ML-RPBE gives the (001) surface plane of monoclinic Ni9Zn2O13 (No. 12) an adsorption energy of COOH calculated with the RPBE functional of -0.76 eV.
ML-RPBE gives the (10-11) surface plane of rhombohedral Zr7Hf2N10 (No. 166) a ΔE_N (RPBE) of 0.12 eV.
an ML model of the study of adsorption in HSE06+D4 (starting from r2SCAN's structures) predicts that the (11-20) surface plane of rhombohedral Y2CTe (No. 166) has an energy of adsorption of CO from the D4-corrected HSE06 hybrid functional of -2.21 eV.
an ML model of the study of adsorption in HSE06 (starting from r2SCAN's structures) predicts that the (100) surface plane of orthorhombic Ni2Ba2I (No. 65) has a ΔE_ads(COOH) at the HSE06 level of -1.76 eV.